Estimates for ideal, clean interfaces

formula & method & remark & work of separation [J/m²] \\
\hline
cubic scandium monosulfide (100) deposited on monoclinic Pd$_{7}$Se$_{2}$ (10$\bar{1}$) & ML-estimated r2SCAN+rVV10 & - & 2.2 \\
orthorhombic Cu$_{3}$Sn (001) deposited on hexagonal titanium (10$\bar{1}$0) & ML-estimated r2SCAN+rVV10 & - & 3.3 \\
cubic trichromium silicide (110) deposited on tetragonal TaMoN (001) & ML-estimated r2SCAN+rVV10 & - & 3.3 \\
Im-3m Nb(111) on I-42d CdSiAs2(110) & ML-estimated r2SCAN+rVV10 & this method failed a lab check: work of separation & 3.2 \\
cubic YPt$_{3}$ (110) deposited on rhombohedral Pd$_{20}$Te$_{7}$ (01$\bar{1}$2) & ML-estimated r2SCAN+rVV10 & - & 3.2 \\
rhombohedral bismuth (01$\bar{1}$5) deposited on tetragonal pentatungsten trisilicide (110) & ML-estimated r2SCAN+rVV10 & - & 2.1 \\
CuPd (110) on lanthanum phosphate (001) & ML-estimated r2SCAN+rVV10 & this method failed a lab check: a work of adhesion's change between two substrates & 0.9 \\
cubic LiTl (110) deposited on cubic nickel disilicide (110) & ML-estimated r2SCAN+rVV10 & - & 1.3 \\
hexagonal cadmium selenide (10$\bar{1}$0) deposited on orthorhombic dicalcium silicide (100) & ML-estimated r2SCAN+rVV10 & - & 1.3 \\
rhombohedral PtCoO$_{2}$ (0001) deposited on cubic TiRu (111) & ML-estimated r2SCAN+rVV10 & - & 6.2 \\
tetragonal Ti$_{5}$Si$_{4}$ (001) deposited on tetragonal Sr$_{2}$Nb$_{5}$O$_{9}$ (001) & ML-estimated r2SCAN+rVV10 & - & 2 \\
cubic lanthanum monotelluride (100) deposited on tetragonal CuPN$_{2}$ (101) & ML-estimated r2SCAN+rVV10 & this method failed a lab check: work of separation & 3 \\
orthorhombic Y$_{4}$C$_{5}$ (110) deposited on cubic AuZn (100) & ML-estimated r2SCAN+rVV10 & - & 2.1 \\
Au(001) on W2C(111) (ζ-Fe2N structure) & ML-estimated r2SCAN+rVV10 & this method has passed no lab check, and failed one on pairs that react & 3 \\
cubic MgPd (100) deposited on hexagonal lanthanum (0001) & ML-estimated r2SCAN+rVV10 & - & 3.1 \\
orthorhombic hafnium monosilicide (001) deposited on hexagonal BaTiSi$_{3}$O$_{9}$ (0001) & ML-estimated r2SCAN+rVV10 & this method failed a lab check: work of separation & 1.7 \\
P21 Te2O5(100) on R-3m Ba2PCl(0001) & ML-estimated r2SCAN+rVV10 & - & 1.2 \\
hexagonal BaAg$_{5}$ (0001) deposited on tetragonal Pd$_{4}$Se (100) & ML-estimated r2SCAN+rVV10 & - & 2.9 \\
tetragonal hafnium germanate (001) deposited on trigonal SrZn$_{2}$P$_{2}$ (0001) & ML-estimated r2SCAN+rVV10 & - & 0.9 \\
tetragonal tantalum dioxide (100) deposited on cubic beryllium selenide (110) & ML-estimated r2SCAN+rVV10 & this method failed a lab check: work of separation & 1.5 \\
tetragonal molybdenum disilicide (001) deposited on rhombohedral antimony (0001) & ML-estimated r2SCAN+rVV10 & - & 0.8 \\
Pm-3n Nb3Sn(110) on Im-3m K(110) & ML-estimated r2SCAN+rVV10 & - & 1.1 \\
hexagonal NbAu$_{2}$ (10$\bar{1}$1) deposited on cubic NdZn (110) & ML-estimated r2SCAN+rVV10 & - & 2.9 \\
hexagonal yttrium disilicide (10$\bar{1}$1) deposited on cubic strontium oxide (100) & ML-estimated r2SCAN+rVV10 & this method failed a lab check: work of separation & 0.7 \\